At the ML-r2SCAN with HSE06 band edges level, a PdSn₃/AlP(110) Schottky contact (remark: this method failed a lab check) shows a Schottky barrier to the conduction band of 0.9 eV.

At the ML-r2SCAN with HSE06 band edges level, CaMg2 on SiGe(001) (remark: this method failed a lab check) shows a Schottky barrier to the conduction band of 0.3 eV.

According to ML-r2SCAN with HSE06 band edges, a CuGa₂/CdS(101̄0) Schottky contact (remark: this method failed a lab check) has a Schottky barrier to the conduction band of 0.2 eV.

According to ML-r2SCAN with HSE06 band edges, TaNi2 on AlP(001) (remark: this method failed a lab check) has a Schottky barrier to the conduction band of 0.7 eV.

According to ML-r2SCAN with HSE06 band edges, a Ta₅B₆/InP(110) Schottky contact (remark: this method failed a lab check) has a Schottky barrier to the conduction band of 0.3 eV.

According to ML-r2SCAN with HSE06 band edges, a CuAl/N-terminated diamond(111) Schottky contact (remark: this method failed a lab check) has a Schottky barrier to the conduction band of 0.8 eV.

At the ML-r2SCAN with HSE06 band edges level, a LaSn₃/β-Ga₂O₃(100) Schottky contact (remark: this method failed a lab check) shows a Schottky barrier to the conduction band of 0.3 eV.

According to ML-r2SCAN with HSE06 band edges, a Sc₃Si₅/diamond(111) Schottky contact (remark: this method failed a lab check) has a Schottky barrier to the conduction band of 4.2 eV.

At the ML-r2SCAN with HSE06 band edges level, a RhO₂/diamond(110) Schottky contact (remark: this method failed a lab check) shows a Schottky barrier to the conduction band of 3.6 eV.

At the ML-r2SCAN with HSE06 band edges level, a NbN/Si(100) Schottky contact, with Hf segregation (remark: this method failed a lab check) shows a Schottky barrier to the conduction band of 0.5 eV.

According to ML-r2SCAN with HSE06 band edges, a ZrNi₃/ZnTe(001) Schottky contact (remark: this method failed a lab check) has a Schottky barrier to the conduction band of 1.2 eV.

At the ML-r2SCAN with HSE06 band edges level, a ZrB₁₂/4H-SiC(0001̄) Schottky contact (remark: this method failed a lab check) shows a Schottky barrier to the conduction band of 1.7 eV.

At the ML-r2SCAN with HSE06 band edges level, a TiAl₂/AlGaN₂(0001) Schottky contact (remark: this method failed a lab check) shows a Schottky barrier to the conduction band of 1.2 eV.

According to ML-r2SCAN with HSE06 band edges, a MoIr₃/Ga₂AsSb(001) Schottky contact (remark: this method failed a lab check) has a Schottky barrier to the conduction band of 0.2 eV.

At the ML-r2SCAN with HSE06 band edges level, NiSi2 on SiGe(001) (remark: this method failed a lab check) shows a Schottky barrier to the conduction band of 0.6 eV.

At the ML-r2SCAN with HSE06 band edges level, a TiRh₃/InAlP₂(110) Schottky contact (remark: this method failed a lab check) shows a Schottky barrier to the conduction band of 1.1 eV.

According to ML-r2SCAN with HSE06 band edges, V3B2 on Si(001) (remark: this method failed a lab check) has a Schottky barrier to the conduction band of 0.5 eV.

According to ML-r2SCAN with HSE06 band edges, a TiC/Si(100) Schottky contact, with Ca segregation (remark: this method failed a lab check) has a Schottky barrier to the conduction band of 0.2 eV.

According to ML-r2SCAN with HSE06 band edges, a PdZn/InGaP₂(110) Schottky contact (remark: this method failed a lab check) has a Schottky barrier to the conduction band of 0.9 eV.

At the ML-r2SCAN with HSE06 band edges level, a La₂Sn₅/InAs(110) Schottky contact (remark: this method failed a lab check) shows a Schottky barrier to the conduction band of -0.5 eV.

According to ML-r2SCAN with HSE06 band edges, a Nb₃Pb/6H-SiC(0001) Schottky contact (remark: this method failed a lab check) has a Schottky barrier to the conduction band of 0.7 eV.

At the ML-r2SCAN with HSE06 band edges level, a Be₂Fe/Ge(110) Schottky contact (remark: this method failed a lab check) shows a Schottky barrier to the conduction band of 0.4 eV.

According to ML-r2SCAN with HSE06 band edges, a ZrIr₂/CdSe(0001̄) Schottky contact (remark: this method failed a lab check) has a Schottky barrier to the conduction band of 0.1 eV.

According to ML-r2SCAN with HSE06 band edges, an YRh₅/In₂AsP(110) Schottky contact (remark: this method failed a lab check) has a Schottky barrier to the conduction band of -0.1 eV.

At the ML-r2SCAN with HSE06 band edges level, a Ni₃B/6H-SiC(0001̄) Schottky contact (remark: this method failed a lab check) shows a Schottky barrier to the conduction band of 1.1 eV.

At the ML-r2SCAN with HSE06 band edges level, Zr5Ge3 on H-terminated diamond(001) (remark: this method failed a lab check) shows a Schottky barrier to the conduction band of 4.7 eV.

According to ML-r2SCAN with HSE06 band edges, a V₂C/CdZnTe₂(110) Schottky contact (remark: this method failed a lab check) has a Schottky barrier to the conduction band of 0.3 eV.

According to ML-r2SCAN with HSE06 band edges, a Hf₂Au/O-terminated diamond(110) Schottky contact (remark: this method failed a lab check) has a Schottky barrier to the conduction band of 3.1 eV.

At the ML-r2SCAN with HSE06 band edges level, a Nb₂AlC/GaSb(100) Schottky contact (remark: this method failed a lab check) shows a Schottky barrier to the conduction band of 0.3 eV.

According to ML-r2SCAN with HSE06 band edges, Pt2Si on β-Ga2O3(010) (remark: this method failed a lab check) has a Schottky barrier to the conduction band of 0.5 eV.

According to ML-r2SCAN with HSE06 band edges, TiZn2 on β-Ga2O3(100) (remark: this method failed a lab check) has a Schottky barrier to the conduction band of 0.1 eV.

At the ML-r2SCAN with HSE06 band edges level, Nb3Ga2 on H-terminated diamond(111) (remark: this method failed a lab check) shows a Schottky barrier to the conduction band of 4.7 eV.